{"formula": "orthorhombic As2O4Sr", "sg": "Pnma", "xc": "ML-r2SCAN+rVV10", "electron mass (along c) [m_e]": 2.3}
{"formula": "orthorhombic AgCo2F8Ga", "sg": "Cmmm", "xc": "ML-r2SCAN+U", "electron mass (along c) [m_e]": 0.6}
{"formula": "orthorhombic B4BiO12Sb3", "sg": "Imm2", "xc": "ML-r2SCAN meta-GGA", "electron mass (along c) [m_e]": 1.4}
{"formula": "trigonal AlO15TeVW3", "sg": "P-31c", "xc": "ML-r2SCAN+U", "electron mass (along c) [m_e]": 11}
{"formula": "rhombohedral Br6Li2Te", "sg": "R-3", "xc": "ML-r2SCAN+rVV10", "electron mass (along c) [m_e]": 2.4}
{"formula": "triclinic CaF11PdSnVZn", "sg": "P-1", "xc": "ML-r2SCAN+U", "electron mass (along c) [m_e]": 12}
{"formula": "monoclinic Ba2CdI6", "sg": "P2/m", "xc": "ML-r2SCAN meta-GGA", "electron mass (along c) [m_e]": 0.7}
{"formula": "orthorhombic HgRb2S2", "sg": "Pbam", "xc": "ML-r2SCAN+rVV10", "electron mass (along c) [m_e]": 0.4}
{"formula": "trigonal Au3C6KN6Zn", "sg": "P312", "xc": "ML-r2SCAN meta-GGA", "electron mass (along c) [m_e]": 0.7}
{"formula": "trigonal AgBiGa4S8", "sg": "P321", "xc": "ML-r2SCAN meta-GGA", "electron mass (along c) [m_e]": 0.8}
{"formula": "monoclinic O2S2TiZn2", "sg": "C2/m", "xc": "ML-r2SCAN meta-GGA", "electron mass (along c) [m_e]": 2.0}
{"formula": "orthorhombic F5NSr4", "sg": "Immm", "xc": "ML-r2SCAN meta-GGA", "electron mass (along c) [m_e]": 0.5}